Calculated results with some random noise added

## α-quartz SiO2 in P3221, F on O's site next to Mg on Si's site
approximate HSE results
E_b for F_O^• + Mg_Si′ → (F_O-Mg_Si)^× (energy released on pairing): 3.22 eV

## monoclinic ZrO2 in P21/c, N substitutional on O next to a Ge substitutional on Zr
approximate HSE results
remark: the host may rearrange around Ge_Zr–N_O(+7); Ge_Zr–N_O(+7) may not be converged
E_b for Ge_Zr^• + N_O^••••• + h⁺ → (Ge_Zr-N_O)^••••••• (energy released on pairing): 1.56 eV

## zinc-blende InP in F-43m, P on In's site next to Zn on In's site
approximate HSE results
E_b for neutral defects (energy released on pairing): 1.52 eV

## 2H-MoS2, Ta substitutional on Mo next to a P substitutional on S
approximate HSE results
E_b for P_S′ + Ta_Mo′ → (P_S-Ta_Mo)′′ (energy released on pairing): -0.99 eV